Crystal & Space group & Case & Theory & Remark & Result \\
\hline
junction between Ga$_{0.5}$In$_{0.5}$P and GaP, coherently strained to (001)-oriented AlAs$_{0.1875}$P$_{0.8125}$ & - & - & ML-HSE06 with spin–orbit coupling & this method failed a lab check & valence band offset (In$_{0.5}$Ga$_{0.5}$P relative to GaP) 0.09 eV \\
a-SiO$_2$/(La,Ti)O$_x$/a-HfO$_2$ (La:Ti = 75:25 in the interlayer) & - & - & ML-r2SCAN & a learned potential made the glass; this method failed a lab check; the HfO2 is largely crystalline & threshold voltage shift ΔV$_{th}$ -0.496 V \\
Pm$\bar{3}$m RuAl(110) on top of P4$_2$/mnm MgH$_2$(100) & - & - & ML-r²SCAN+rVV10 & this method failed a lab check & work of separation 2.00 J/m^2 \\
LiBaVF6 & C2 & (201) surface & ML-r2SCAN & - & specific surface energy 0.46 J/m^2 \\
Mn7Nb14Al38Fe7 & P63mc & - & ML-r2SCAN & - & Drude plasma frequency 1.46 eV \\
PdSi/GaP(110) Schottky contact & - & - & ML-r2SCAN & - & interfacial energy per unit area (γ$_{int}$) 0.91 J/m^2 \\
Ba3Sc2WO9 & P-3m1 & - & ML-r2SCAN & - & static ε$_r$ 34.0 \\
orthorhombic PbP$_2$N$_4$(100) & No. 35 & - & ML-r²SCAN+rVV10 & - & VBM depth below vacuum 5.47 eV \\
C$_{61}$Mg$_{21}$N$_{18}$ glass (density 2.543 g/cm³) & - & - & ML-r²SCAN+rVV10 & a learned potential made the glass & Young modulus 231 GPa \\
Cu(111)/VSi$_2$(11$\bar{2}$1) stack & - & - & ML-r²SCAN+rVV10 & this method failed a lab check & work of separation 3.13 J/m^2 \\
junction between Ca$_{0.5}$Pb$_{0.5}$Zr$_{0.5}$Sn$_{0.5}$O$_3$ and SrZrO$_3$, coherently strained to (001)-oriented PbZr$_{0.5}$Ti$_{0.5}$O$_3$ & - & - & an ML model of a dielectric-dependent hybrid with spin–orbit coupling & this method failed a lab check & valence band offset (Ca$_{0.5}$Pb$_{0.5}$Zr$_{0.5}$Sn$_{0.5}$O$_3$ relative to SrZrO$_3$) 1.36 eV \\
Zr$_{0.76}$Sr$_{0.24}$O$_{0.605}$N$_{0.77}$ glass & - & - & ML-r²SCAN+rVV10 & a learned potential made the glass & Young modulus 110 GPa \\